Estimates, from a fitted model

# ML-estimated shear modulus μ [GPa]
Eu3Te4, 20.0
PbSm3C, 52
Ta0.3Zr0.7B1.92, 240
Mn2Al0.5N0.5B2, 120
ScH5Se2S8, 7.7
Rh0.99Mn0.01, 150
ZrC0.188Hf0.752 (Fm-3m, no. 225), 53
SrCu0.5Ag0.5Sb, 32.4
Si0.91Sn0.09, 55
ZnNiSi, 61
Fm-3m Zn2Ge, 34.0
AuPdV6Ti3, 66
sodium lanthanum oxide, 43.3
I4/mmm SrTm2Al2O7, 112
NiTa, 76
PtZn2, 42.8
Na0.64Li3.36NiTeO6, 58
MoPd2, 92
LiMo6Se7, 21.7
DyPt1.38Al1.62, 45.7
BaH4SO6, 12.9
AlCu4Y (F-43m, no. 216), 50
Cu3Al2Si3O12, 88
CoTlF3, 35.0